These calculated values have been blurred a little, so none is exact

Q: What does approximate HSE06 give for N at a site normally held by O paired with Sn at a site normally held by Hf at nearest-neighbour distance in m-HfO2?
A: The defect-pair binding energy for N_O(+1) + Sn_Hf(0) → N_O–Sn_Hf(+1) is 0.88 eV.